Compound; Theory; Remark; n-type Schottky barrier [eV]
Sr3GeO(100) [Pnma] contacted by Pd3Sn(111) [Pm-3m]; ML-r2SCAN+rVV10 with HSE06 band edges; this method failed a lab check; 0.85
Ag2SiO3(001) [P212121] contacted by Cu6Sn5(110) [C2/c]; ML-r2SCAN+rVV10 with HSE06 band edges; this method failed a lab check; 0.49
MgF2(100) [P42/mnm] contacted by Al(110) [Fm-3m]; ML-r2SCAN+rVV10 with HSE06 band edges; this method failed a lab check; 2.08
MgCl2(0001) [P-3m1] contacted by TaSb2(10-1) [C2/m]; ML-r2SCAN+rVV10 with HSE06 band edges; this method failed a lab check; 2.82
PbO(100) [Pbcm] contacted by TiSb2(110) [I4/mcm]; ML-r2SCAN+rVV10 with HSE06 band edges; this method failed a lab check; 1.38
CaCd2P2(0001) [P-3m1] contacted by LaSe(100) [Fm-3m]; ML-r2SCAN+rVV10 with HSE06 band edges; this method failed a lab check; 0.36
P63mc MoN(11-20) on C2/c Ta2O5(100); ML-r2SCAN+rVV10 with HSE06 band edges; this method failed a lab check; 0.91
BeAl2O4(100) [Pnma] contacted by Bi4Se3(0001) [R-3m]; ML-r2SCAN+rVV10 with HSE06 band edges; this method failed a lab check; 5.40
Fd-3m HfW2(110) on P6/mmm Li3N(10-10); ML-r2SCAN+rVV10 with HSE06 band edges; this method failed a lab check; -0.07
Sb2Se3(100) [Pnma] contacted by Ta2C(0001) [P-3m1]; ML-r2SCAN+rVV10 with HSE06 band edges; this method failed a lab check; 0.74
P63/mmc Ti2GaC(0001) on Pbca ZnAs(100); ML-r2SCAN+rVV10 with HSE06 band edges; this method failed a lab check; 0.69
SrS(100) [Fm-3m] contacted by Sb(0001) [R-3m]; ML-r2SCAN+rVV10 with HSE06 band edges; this method failed a lab check; 2.18
NaN3(01-12) [R-3m] contacted by Al(110) [Fm-3m]; ML-r2SCAN+rVV10 with HSE06 band edges; this method failed a lab check; 1.65
CdS(11-20) [P63mc] contacted by TiC(100) [Fm-3m]; ML-r2SCAN+rVV10 with HSE06 band edges; this method failed a lab check; 0.65
CaMg2Bi2(0001) [P-3m1] contacted by WSi2(110) [I4/mmm]; ML-r2SCAN+rVV10 with HSE06 band edges; this method failed a lab check; 0.55
BP(110) [F-43m] contacted by ErSb(100) [Fm-3m], fit 2; ML-r2SCAN+rVV10 with HSE06 band edges; "this method failed a lab check; 4f levels left out"; 1.16